K2Rb4Te3H12O18 (Cmmm) | ML-HSE | estimated band gap: 4.33 eV
magnesium beryllium sulfide (Mg3BeS4) (P-43m) | ML-HSE | estimated band gap: 4.46 eV
Ca6TiMoS7N (C2) | ML-HSE | estimated band gap: 1.42 eV
lead chromium oxide (PbCr2O4) (Pnma) | ML-HSE | estimated band gap: 2.60 eV
Zr3NbN2 (P4/nmm) | ML-HSE | estimated band gap: 0.00 eV
calcium tantalum oxide (Ca5Ta6O20) (Cm) | ML-HSE | estimated band gap: 4.39 eV
C18H30N8CoO10 (P-1) | ML-HSE | estimated band gap: 3.87 eV
BaCa(TeO3)2 (R-3) | ML-DD-RSH-CAM with spin-orbit coupling | estimated band gap: 5.96 eV
strontium tin sulfide (Sr3SnS4) (R-3m) | ML-HSE | estimated band gap: 2.40 eV
ScZr3N5 (Cm) | ML-evGW0 | estimated band gap: 1.98 eV
rubidium nickel platinum selenide (Rb2NiPt2Se4) (Fmmm) | ML-HSE | estimated band gap: 1.72 eV
TbInSiO5 (Fmm2) | an ML model of an optimally tuned hybrid with spin-orbit coupling (remark: 4f levels left out) | estimated band gap: 5.57 eV
RhSi3N2 (P63/mmc) | ML-HSE | estimated band gap: 0.00 eV
vanadium indium iron silicide (VIn7Fe2Si6) (Pmmm) | ML-HSE | estimated band gap: 0.00 eV
CdSnB2AsP7 (Pnma) | an ML model of an optimally tuned hybrid with spin-orbit coupling | estimated band gap: 1.06 eV
BiSiTe3 (R-3) | ML-HSE06+D3 | estimated band gap: 1.09 eV